These calculated values have been blurred a little, so none is exact.

The approximate r2SCAN+rVV10 with HSE06 band edges prediction for the conduction offset (film less substrate) of Pnma MoO3(100) on R-3m Ba3V2O8(01-12) is about -3.8 eV.
Based on approximate r2SCAN+rVV10 with HSE06 band edges, the conduction offset (film less substrate) for a cubic Si(111)/hexagonal Si3N4(0001) heterostructure is estimated at about -3.68 eV.
Method: approximate r2SCAN+rVV10 with HSE06 band edges; property: conduction offset (film less substrate); structure: a cubic PbTe(110)/monoclinic Y2Si2O7(010) heterostructure; value: about -3.65 eV.
The conduction offset (film less substrate) that approximate r2SCAN+rVV10 with HSE06 band edges assigns to a hexagonal AgCoO2(0001)/monoclinic ScAl3N4(010) [wurtzite (11-20)] heterostructure is about -0.30 eV.
With approximate r2SCAN+rVV10 with HSE06 band edges, the conduction offset (film less substrate) for an ε-GaSe(0001)/hexagonal WS2(0001) heterostructure is 0.36 eV.
Method: approximate r2SCAN+rVV10 with HSE06 band edges; property: conduction offset (film less substrate); structure: an orthorhombic perovskite NaMgF3(010)/cubic ZnSe(110) heterostructure; value: 2.83 eV.
Checked the approximate r2SCAN+rVV10 with HSE06 band edges conduction offset (film less substrate) for a tetragonal ZrO2(001)/tetragonal Ba3SiO5(001) heterostructure and got about -1.7 eV.
In the approximate r2SCAN+rVV10 with HSE06 band edges description of a monoclinic Ba3As14(001)/tetragonal Zr3GeO8(001) heterostructure, the conduction offset (film less substrate) is -0.98 eV.
Entry for a cubic ZnS(110)/orthorhombic KAuO2(011) heterostructure: approximate r2SCAN+rVV10 with HSE06 band edges conduction offset (film less substrate) = 1.0 eV.
The predicted conduction offset (film less substrate) for an orthorhombic Zn2SnO4(101) [spinel (111)]/hexagonal Sc2O2S(0001) heterostructure, using approximate r2SCAN+rVV10 with HSE06 band edges, is about -1.3 eV.
Approximate r2SCAN+rVV10 with HSE06 band edges puts the conduction offset (film less substrate) for a tetragonal ZnGa2S4(100)/cubic ZnS(100) heterostructure at -0.22 eV.
Going by approximate r2SCAN+rVV10 with HSE06 band edges, the conduction offset (film less substrate) for a SnSe(010) [Cmcm]/orthorhombic SrHfO3(010) heterostructure should be -2.45 eV.
For the conduction offset (film less substrate) for a cubic SrS(100)/1:2 ordered perovskite Ba3MgNb2O9(01-11) heterostructure, the approximate r2SCAN+rVV10 with HSE06 band edges value is 1.3 eV.
At the approximate r2SCAN+rVV10 with HSE06 band edges level, the conduction offset (film less substrate) for a tetragonal SnO2(110)/orthorhombic Sn2S3(001) heterostructure is about -0.9 eV.
